formula, theory, density [g/cm³]
amorphous Ge₂₂Sb₃₀S₄₈, an ML model of a learned potential, 4.05
amorphous Si₀.₇₅Al₀.₁₄Ti₀.₁₁O₁.₁₁N₀.₅₄₇, an ML model of a learned potential, 2.70
amorphous As₃₂Si₁₇S₂₇Se₂₄, an ML model of a learned potential, 3.06
amorphous Si₀.₅₈Mg₀.₂₂Ta₀.₂O₁.₁₈₇N₀.₄₆₂, an ML model of a learned potential, 3.96
amorphous Al₀.₄₉Si₀.₄₇Ti₀.₀₄O₁.₂₃₃N₀.₃₄₈, an ML model of a learned potential, 2.74
amorphous 91.3SiO₂-6.2TiO₂-2.6Y₂O₃ (mol%), an ML model of a learned potential, 2.31
amorphous 69SiO₂-31TiO₂ (mol%), an ML model of a learned potential, 2.55
amorphous 33.3Al₂O₃-34.7SiO₂-32MgO (mol%), an ML model of a learned potential, 2.70